Neural-network predictions for possibly hypothetical materials.

With ML-r2SCAN+rVV10, we obtain for amorphous Hf75La17B5Y3 oxide (remark: a learned potential made the glass) a volumetric mass density of 8.5 g cm⁻³.
Calculations on non-crystalline Ta$_2$O$_5$-La$_2$O$_3$-ZrO$_2$-HfO$_2$ (27 mol% ZrO$_2$, 22.2 mol% La$_2$O$_3$ and 14.3 mol% HfO$_2$, balance Ta$_2$O$_5$) with ML-r2SCAN+rVV10 (remark: a learned potential made the glass) yield a volumetric mass density of 7.3 g cm⁻³.